Surrogate-model predictions

* cubic In2O3, Cd_In substitution beside a C atom occupying an O site: ML-predicted HSE06 (remark: shallow levels aren't counted) transition level below conduction band (+5/+3) 0.73 eV
* zinc-blende GaAs, As replacing a Ga atom next to Li substituting for Ga: surrogate HSE06 binding energy when E_F lies at mid-gap 1.06 eV
* germanium, In on the Ge sublattice immediately neighbouring the Na_Ge substitutional defect: ML-HSE06 neutral-state association energy 1.12 eV
* β-Ga2O3, S on the O sublattice directly beside Ta on the Ga sublattice: ML-estimated HSE06 charge-conserving binding energy for S_O(0) + Ta_Ga(0) → S_O–Ta_Ga(0) -0.06 eV
* rhombohedral LaAlO3, Sr in interstitial configuration in charge state +2: estimated r2SCAN migration barrier 1.63 eV
* cubic Y2O3, Al occupying one Y site immediately neighbouring interstitial Co: estimated HSE06 (remark: shallow levels aren't counted) (+2/+1) level measured from the valence band maximum 2.54 eV
* CuAu-type InGaAs2, Be substituting for Ga directly beside a single Br atom replacing As, an ordered alloy: estimated HSE06 complex binding energy, Be_Ga(-1) + Br_As(+2) → Be_Ga–Br_As(+1) 0.78 eV
* hexagonal La2O3, single Sb atom replacing La immediately neighbouring a single O interstitial: ML-HSE06 pair binding energy (Sb_La(-2) + O_i(-2) → Sb_La–O_i(-4)) 0.11 eV